Estimated by a model fitted to DFT

estimated HSE06 predicts that one Cl atom in an interstitial position as a nearest neighbour of the Ca_In substitutional defect in bixbyite In2O3 has a binding energy for E_F pinned at the conduction band's bottom of 0.81 eV.

ML-estimated HSE06 gives Cl substituting for O with one Na atom in an interstitial position as its nearest neighbour in monoclinic ZrO2 a binding energy with pair and constituents neutral of 0.55 eV.

ML-predicted HSE06 predicts that Zr on the Zn sublattice in the first coordination shell of the B_Zn substitutional defect in wurtzite ZnO has a binding energy (positive if they attract) (between neutral defects) of -0.61 eV.

ML-estimated HSE06 gives the first-neighbour pair formed by substitutional Cd on the Al site and substitutional W on the Al site in θ-Al2O3 a fixed-charge binding energy for Cd_Al(-1) + W_Al(+1) → Cd_Al–W_Al(0) of 0.59 eV.